ML estimates for known or invented materials (not simulated directly)

Calculations on rutile-type MgF2(110) with a Pb(001) overlayer with ML-r2SCAN+rVV10 (remark: this method failed a lab check) yield a work of separation (WoS) of 0.33 J/m^2. Calculations on amorphous Pb49Al35B16 oxynitride with 25% N with ML-r2SCAN+rVV10 (remark: a learned potential made the glass) yield a mass density (ρ) of 6.03 g/cm³.